crystal & symmetry & case & theory & remark & result \\
\hline
K2BaO2 & P-3m1 & (10-12) surface & ML-r²SCAN & - & ΔE_NH₃* (r2SCAN) -0.76 eV \\
Sr2NiZn3Ge4 & P-4m2 & - & ML-r²SCAN & - & predicted bandgap energy 0.00 eV \\
Ca₂Ga₂O₅(010) covered by K₃OI(100) & - & - & ML-r²SCAN+rVV10 with HSE06 band edges & - & hole barrier from K₃OI into Ca₂Ga₂O₅ 1.27 eV \\
In2Ge2O7 & Pc & - & ML-HSE & without LO-TO splitting & ω_max(Γ) 905 cm^-1 \\
BaLaOx glass (Ba:La = 56:44) & - & - & ML-r²SCAN+rVV10 & a learned potential made the glass & Young's modulus E 46.7 GPa \\
Ga-Zn compound Ga₅Zn & C2/m, #12 & (101̄) slab & ML-r²SCAN & - & work function φ 4.22 eV \\
Ba-Fe compound Ba₂Fe & C2/m, #12 & - & ML-r²SCAN+rVV10 & - & Drude plasma frequency 1.52 eV \\
gallium aluminum arsenide (GaAl₃As₄) & P4̄3m, #215 & (110) slab & ML-r²SCAN+rVV10 & - & IP 5.55 eV \\
Cu(111)/V-terminated cubic perovskite-structured SrVO₃(001) interface & - & - & ML-r²SCAN+rVV10 & this method failed a lab check & work of interfacial separation per unit area 1.23 J/m2 \\
Li2SrBr4 & Pnma & (111) surface & ML-r²SCAN & - & IP 6.89 eV \\
cadmium magnesium telluride (CdMg₂Te₃) & Cc, #9 & (331̄) slab & ML-RPBE & - & OOH adsorption energy using the revised PBE functional of Hammer, Hansen and Nørskov 3.70 eV \\
amorphous Si35Y32Al21Mg12 oxynitride with 50% N & - & - & ML-r²SCAN+rVV10 & a learned potential made the glass & material density 3.82 g/cm^3 \\